Properties predicted by machine learning for possibly hypothetical materials.

With ML-r2SCAN+rVV10, we obtain for lanthanum tantalum titanium oxide glass (Ta/(La+Ta+Ti) = 0.36, Ti/(La+Ta+Ti) = 0.24) (remark: a learned potential made the glass) a formation energy of -3.45 eV/atom. Calculations on the barium zirconate (100)/AlInP2 (100) [zincblende (110)] interface with ML-r2SCAN+rVV10 with HSE06 band edges yield a valence offset (film less substrate) of -2.20 eV. Calculations on a hexagonal niobium nitride (10-10)/silver gallium selenide (110) stack with ML-r2SCAN+rVV10 with HSE06 band edges (remark: this method failed a lab check) yield an electron barrier of 0.63 eV. With ML-r2SCAN meta-GGA, we obtain for Bi2CdAu2Cs2 (space group C2/m) an electron effective mass of 0.40 electron masses. Calculations on AgCr2AcO8 (space group P21/c) with ML-r2SCAN meta-GGA (remark: without LO-TO splitting) yield a highest zone-center phonon of 971 cm⁻¹. Calculations on CrNiTeO6 (space group P-31c) with ML-r2SCAN meta-GGA yield a shear modulus of 78 GPa. With ML-HSE06 with spin–orbit coupling, we obtain for Al0.3125In0.6875N/In0.0625Al0.9375N on GaN(0001) (remark: this method failed a lab check) a hole barrier from the first layer into the second of 0.94 eV. With ML-DD-RSH-CAM, we obtain for Cr on Ti's site in TiSn3O8 (space group Immm) (remark: further charges may be stable) a transition level above valence band (0/-1) of 1.82 eV. Calculations on monolayer PbI2 on Au(110) with ML-r2SCAN+rVV10 yield a unrelaxed work of separation of 0.48 J/m². With ML-r2SCAN+rVV10, we obtain for indium (001) on a Hf3Ge (110) substrate (remark: this method failed a lab check) a work of separation of 2.73 J/m². Calculations on Y16Al3Si4Sb9 (space group Imm2) with ML-r2SCAN meta-GGA yield a formation energy of -1.06 eV per atom. Calculations on a LaNi2 (100)/boron arsenide (110) stack with ML-r2SCAN+rVV10 with HSE06 band edges (remark: this method failed a lab check) yield an electron barrier of 1.37 eV. Calculations on AlPaTmCs3Se9 (space group Pm) with ML-r2SCAN meta-GGA yield an electronic permittivity by r2SCAN of 5.03. With ML-r2SCAN meta-GGA, we obtain for a (011)-oriented surface of Ga4PtRh3 (space group Pm) a surface energy of 1.45 J/m². Calculations on the Al0.25Ga0.75As0.25Sb0.75–In0.25Al0.75As0.1875Sb0.8125 heterointerface (substrate: GaAs(001)) with ML-HSE06 with spin–orbit coupling (remark: this method failed a lab check) yield an electron barrier from the first layer into the second of -0.27 eV. Calculations on Fe3Se4 (space group C2/m) with ML-r2SCAN+rVV10 (remark: without LO-TO splitting) yield a highest zone-center phonon of 237 cm⁻¹. With ML-r2SCAN meta-GGA, we obtain for Ti6CuSe8 (space group P-3) a shear modulus of 46.7 GPa. Calculations on SnMnTeO6 (space group P321) with ML-r2SCAN+U (remark: without LO-TO splitting) yield a highest zone-center phonon of 739 cm⁻¹. Calculations on PbNa2Se2 (space group Cmc21) with ML-r2SCAN meta-GGA (remark: without LO-TO splitting) yield a highest zone-center phonon of 192 cm⁻¹. Calculations on GeNbON glass (32.9 at.% Ge, 4.5 at.% Nb, 33.8 at.% O and 28.8 at.% N) with ML-r2SCAN with HSE06's shift (remark: a learned potential made the glass; this method failed a lab check) yield an estimated Tauc gap of 3.16 eV. Calculations on a (010)-oriented surface of Mg2RaO3 (space group Immm) with ML-r2SCAN meta-GGA yield an ionization energy of 4.09 eV. With ML-r2SCAN meta-GGA, we obtain for MgLaGe2P8 (space group P21/c) a mean lattice thermal conductivity with one isotope of each element at 300 K by the Boltzmann equation in r2SCAN of 3.14 W/(m K). With ML-r2SCAN meta-GGA, we obtain for amorphous Co57Fe15Nb13Ti15 (remark: a learned potential made the glass; the modulus is about 15% above a fully relaxed glass's) a Young's modulus of 146 GPa. With ML-r2SCAN+U, we obtain for NbSnCrO6 (space group P42nm) (remark: without LO-TO splitting) a highest zone-center phonon of 816 cm⁻¹. Calculations on Pd(001) on TiN(001) (rock salt structure) with ML-r2SCAN+rVV10 (remark: this method failed a lab check) yield a work of separation of 2.82 J/m². With ML-r2SCAN and r2SCAN+rVV10, we obtain for SnAl2SrS6 (space group C2/c) a static dielectric constant of 12.7. Calculations on a selenium-site vacancy (VSe) in Zr2YLa3Ge2Se12 (space group R-3m) with ML-DD-RSH-CAM (remark: further charges may be stable) yield a transition level above valence band (0/-1) of 1.49 eV. With ML-r2SCAN meta-GGA, we obtain for crystalline Mo3Ru on amorphous HfO2 (remark: a learned potential made the glass) a unrelaxed work of separation of 2.66 J/m². Calculations on Y3SbO7 (space group P-1) with ML-r2SCAN meta-GGA yield a hole mass of 3.10 m_e. With ML-r2SCAN+rVV10, we obtain for monolayer Bi2Te3 on Ga(010) a unrelaxed work of separation of 0.71 J/m². With ML-r2SCAN with HSE06's shift, we obtain for amorphous Al61Hf19Si20 oxide (remark: a learned potential made the glass; this method failed a lab check) an estimated Tauc gap of 6.05 eV. With ML-r2SCAN meta-GGA, we obtain for KSb(CO3)2 (space group C2/c) a hole mass of 5.2 m_e.